Task: estimate the ML-r²SCAN+rVV10 with HSE06 band edges result for single-layer WSSe (S side down)/Sb(011̄2) (remark: this method failed a lab check).
Answer: n-type Schottky barrier height 0.38 eV

Q: What does ML-r²SCAN give for Nb₃Pb deposited on amorphous ZrO₂ (remark: a learned potential made the glass; this method failed a lab check)?
A: The effective metal work function is 4.09 eV.

Q: What does ML-r²SCAN give for the (51-1) surface of TaNbW4 [C2/m]?
A: The WF is 4.73 eV.

Task: estimate the ML-r²SCAN with HSE06 band edges result for the Y(Al) defect in La₃MgAlS₇ [No. 173] (remark: further charges may be stable).
Answer: (0/−1) CTL above the VBM 3.16 eV

Task: estimate the ML-r²SCAN+rVV10 with HSE06 band edges result for the orthorhombic Sb₂S₃(100)/orthorhombic MgSiN₂(010) interface.
Answer: VBO (Sb₂S₃ − MgSiN₂) 1.01 eV

Task: estimate the ML-r²SCAN result for the (101̄0) face of NbTe [No. 194].
Answer: WF 4.20 eV

Task: estimate the ML-r²SCAN with HSE06 band edges result for the Znᵢ defect in NaPO₃ [No. 2] (in the growth limit that most favours this defect) (remark: further charges may be stable).
Answer: formation energy (EF = Eg/2) 2.56 eV

Task: estimate the ML-r²SCAN result for Ba2LaNbO6 [I4/m] (at 300 K).
Answer: κ_lat without phonon-isotope scattering 1.18 W/mK

Q: What does ML-r²SCAN give for YbAgMo₂O₈ [No. 82] (T/K = 300)?
A: The κ_lat without phonon-isotope scattering is 1.80 W/mK.

Task: estimate the ML-r²SCAN+U result for Rb₂MnW₃O₁₂ [No. 166].
Answer: effective hole mass 2.72 mₑ

Q: What does ML-r²SCAN+rVV10 give for the (11̄0) face of MnAg₂F₆ [No. 2]?
A: The surface formation energy is 0.43 J m⁻².

Q: What does ML-r²SCAN+rVV10 give for the (101̄0) face of CuHfSe₃ [No. 194]?
A: The surface formation energy is 0.31 J m⁻².

Q: What does ML-r²SCAN give for Ag and Ru on each other's sites in LaAg3Ru4O12 [Im-3] (charge: 0)?
A: The site-exchange energy for two neighboring atoms is 2.33 eV.

Q: What does ML-HSE give for monoclinic CaGa₂O₄?
A: The optical dielectric constant is 3.04.

Task: estimate the ML-r²SCAN result for Ca2Ga2SO7 [P1].
Answer: electron effective mass m* 0.76 mₑ

Task: estimate the ML-r²SCAN result for NiHf(BiO₃)₂ [No. 5].
Answer: static εr 42.2